Rough figures, taken from calculations and perturbed at random

approximate HSE06 predicts that the germanium–copper complex (Ge_Si–Cuᵢ) in low quartz (silica) has a binding energy of the complex (isolated defects minus complex) for Ge_Si× + Cuᵢ• ⇌ (Ge_Si–Cuᵢ)• of 0.12 eV. approximate HSE06 gives N on C's site next to a vacancy of C in 3C-SiC in F-43m a binding energy of the complex (isolated defects minus complex) for N_C• + V_C• ⇌ (N_C–V_C)•• of -0.47 eV. approximate r2SCAN predicts that Mo migration by the interstitial mechanism in GeO2 in P42/mnm (rutile, charge +5, unpaired electrons: 1) (remark: r2SCAN's barrier changed by +0.49 eV from the smaller supercell to the larger, so it may not be converged in the cell's size) has a [0 1 0] migration barrier of 2.64 eV. approximate HSE06 gives the boron–lithium complex (B_Al–Li_Al) in wurtzite aluminum nitride in P6₃mc a binding energy of the complex (isolated defects minus complex) for neutral pair from neutral constituents of 0.78 eV. approximate HSE06 predicts that the sulfur–zirconium complex (S_O–Zr_Ga) in monoclinic gallium oxide has a (3+/+) thermodynamic transition level below the conduction band edge of 2.68 eV. approximate HSE06 predicts that the scandium–silicon complex (Sc_Hf–Si_Hf) in ordered Hf₀.₅Zr₀.₅O₂ in Pc (alloy in an ordered configuration) (remark: some electrons of Sc_Hf–Si_Hf(-2) may be the host's own; some electrons of Sc_Hf–Si_Hf(-3) may be the host's own) has a (2−/3−) thermodynamic transition level above the valence band edge of 5.1 eV. approximate HSE06 predicts that the carbon–germanium complex (C_O–Ge_Al) in alpha-alumina (remark: C_O–Ge_Al(+7) can rearrange into a lower defect; C_O–Ge_Al(+7) is lower with its parts further apart; C_O–Ge_Al(+7) may not be converged; C_O–Ge_Al(+5) may not be converged; the host may rearrange around C_O–Ge_Al(+7)) has a (7+/5+) thermodynamic transition level above the valence band edge of -0.15 eV. approximate HSE06 predicts that the calcium–tin complex (Ca_Hf–Sn_Hf) in m-hafnium oxide has a binding energy of the complex (isolated defects minus complex) for Ca_Hf′′ + Sn_Hf× ⇌ (Ca_Hf–Sn_Hf)′′ of -0.02 eV. approximate HSE06 predicts that the fluorine–gallium complex (F_O–Ga_Mg) in B1 magnesium oxide has a binding energy of the complex (isolated defects minus complex) for F_O• + Ga_Mg• ⇌ (F_O–Ga_Mg)•• of -0.9 eV. approximate HSE06 gives Nb on W's site next to a vacancy of S in 2H-WS2 in P63/mmc a binding energy of the complex (isolated defects minus complex) for Nb_W′ + V_S× ⇌ (Nb_W–V_S)′ of -0.32 eV. approximate HSE06 predicts that the oxygen–phosphorus complex (O_P–P_In) in ZB indium phosphide has a binding energy of the complex (isolated defects minus complex) for O_P• + P_In•• ⇌ (O_P–P_In)••• of 0.69 eV. approximate HSE06 predicts that diffusion of the Na_Zn-V_Zn complex in zinc-blende ZnS (-3 charge state) (remark: The guest and the vacancy have formal charges of one sign, so they may repel, and be kept together only by the definition; In r2SCAN a form with the empty site further from the guest, or the host further rearranged, lies up to 0.3 eV below the lowest compact form; The r2SCAN search in 216 sites also met a path whose top is at only about 0.9 eV) has a migration barrier for 3D percolation of 1.3 eV. approximate HSE06 predicts that the phosphorus–titanium complex (P_Si–Ti_Hf) in hafnium silicate in I4₁/amd (remark: P_Si–Ti_Hf(-5) may not be converged) has a (3−/5−) thermodynamic transition level above the valence band edge of 7.14 eV. approximate r2SCAN gives Gaᵢ diffusion in garnet YAG (+3 charge state) a migration barrier for 3D percolation of 1.17 eV. approximate HSE06 predicts that the bismuth–vacancy complex (Bi_Ge–V_Ge) in diamond-cubic germanium has a binding energy of the complex (isolated defects minus complex) for Bi_Ge• + V_Ge′′′ ⇌ (Bi_Ge–V_Ge)′′ of 2.4 eV. approximate HSE06 gives the nitrogen–vacancy complex (N_O–V_O) in hexagonal lanthanum oxide (remark: N_O–v_O(+7) has rearranged away from the named sites; N_O–v_O(+7) may not be converged; N_O–v_O(+6) has rearranged away from the named sites; N_O–v_O(+6) may not be converged; a level of N_O–v_O may be missing) a (7+/6+) thermodynamic transition level above the valence band edge of 0.45 eV. approximate HSE06 gives Be on C's site next to Ge on C's site in C in Fd-3m a binding energy of the complex (isolated defects minus complex) for Be_C× + Ge_C× ⇌ (Be_C–Ge_C)× of 3.14 eV. approximate HSE06 gives the carbon–silicon complex (C_As–Si_Ga) in ZB gallium arsenide a binding energy of the complex (isolated defects minus complex) for C_As′ + Si_Ga• ⇌ (C_As–Si_Ga)× of 0.85 eV. approximate HSE06 predicts that the aluminum–vacancy complex (Al_Zn–V_In) in IGZO in P2/m (alloy in an ordered configuration) (remark: Al_Zn–v_In can rearrange into a lower defect) has a (−/2−) thermodynamic transition level below the conduction band edge of 1.46 eV. approximate HSE06 predicts that the antimony–vacancy complex (Sb_Sn–V_O) in rutile tin dioxide in P4₂/mnm has a binding energy of the complex (isolated defects minus complex) for Sb_Sn• + V_O•• ⇌ (Sb_Sn–V_O)••• of -0.88 eV. approximate r2SCAN gives P migration by the interstitial mechanism in Si2N2O in Cmc21 (orthorhombic, charge +1) a [0 0 1] migration barrier of 1.07 eV. approximate HSE06 predicts that the magnesium–manganese complex (Mg_Ga–Mn_Ga) in wurtzite gallium nitride in P6₃mc has a binding energy of the complex (isolated defects minus complex) for Mg_Ga′ + Mn_Ga× ⇌ (Mg_Ga–Mn_Ga)′ of 0 eV. approximate HSE06 predicts that the silicon–vacancy complex (Si_Ga–V_Ga) in zinc-blende gallium phosphide (remark: Si_Ga–v_Ga can rearrange into a lower defect; v_Ga can rearrange into a lower defect) has a binding energy of the complex (isolated defects minus complex) for Si_Ga• + V_Ga′′ ⇌ (Si_Ga–V_Ga)′ of 1.03 eV. approximate HSE06 predicts that the hafnium–hydrogen complex (Hf_Y–Hᵢ) in cubic yttrium oxide has a binding energy of the complex (isolated defects minus complex) for Hf_Y× + Hᵢ′ ⇌ (Hf_Y–Hᵢ)′ of 0.07 eV. approximate HSE06 gives the chlorine–vacancy complex (Cl_O–V_O) in monoclinic zirconia in P2₁/c a binding energy of the complex (isolated defects minus complex) for Cl_O• + V_O× ⇌ (Cl_O–V_O)• of 0.3 eV. approximate HSE06 predicts that the carbon–hydrogen complex (C_B–Hᵢ) in h-boron nitride in P6₃/mmc has a binding energy of the complex (isolated defects minus complex) for n-type limit, E_F = E_c of 0.56 eV. approximate r2SCAN gives Pt migration by the interstitial mechanism in ZnO in P63mc (wurtzite, charge 0) a migration barrier in the (0 0 1) plane of 1.33 eV. approximate HSE06 gives C on N's site next to O on N's site in beta-Si3N4 in P63/m a (2+/+) thermodynamic transition level below the conduction band edge of 4.84 eV. approximate HSE06 predicts that the carbon–gallium complex (C_O–Ga_In) in bixbyite indium oxide in Ia3̄ (remark: C_O–Ga_In(+6) may not be converged) has a (6+/4+) thermodynamic transition level above the valence band edge of 1.73 eV.